ML-r2SCAN with HSE06 band edges gives N-site C in Al₇BN₈ (space group Cm) (in the growth that favours it most) (remark: further charges may be stable) a defect formation energy at mid-gap of 1.41 eV.

an ML model of the study of a defect (r2SCAN, against HSE06's band edges) predicts that interstitial F in Ag₃Sn₂Si₃P₆ (space group I4̄3m) (remark: further charges may be stable) has a ΔHf of the defect at EF = E_VBM + Eg/2 in its most favorable growth limit of 1.19 eV.

an ML model of the study of a defect (r2SCAN, against HSE06's band edges) gives Al-site vanadium in Sr₂Al₂O₅ (space group Ima2) (remark: further charges may be stable) a ΔHf of the defect at EF = E_VBM + Eg/2 in its most favorable growth limit of -0.22 eV.

ML-r2SCAN with HSE06 band edges predicts that Ba-site K in BaMo₃O₁₀ (space group P2₁/c) (in the growth that favours it most) (remark: further charges may be stable) has a defect formation energy at mid-gap of 0.91 eV.

an ML model of the study of a defect (r2SCAN, against HSE06's band edges) gives P on C's site in C (space group Fd-3m) (remark: further charges may be stable) a ΔHf of the defect at EF = E_VBM + Eg/2 in its most favorable growth limit of 4.98 eV.

ML-r2SCAN with HSE06 band edges gives O-site Cl in Ba₃Sr₄O₇ (space group Immm) (in the growth that favours it most) (remark: further charges may be stable) a defect formation energy at mid-gap of 0.06 eV.

ML-r2SCAN with HSE06 band edges predicts that Ga-site Mg in Al₃GaO₆ (space group Ia3̄) (in the growth that favours it most) (remark: further charges may be stable) has a defect formation energy at mid-gap of 0.05 eV.

an ML model of the study of a defect (r2SCAN, against HSE06's band edges) gives Ge on P's site in CdZnSi2P4 (space group I-4) (remark: further charges may be stable) a ΔHf of the defect at EF = E_VBM + Eg/2 in its most favorable growth limit of 1.07 eV.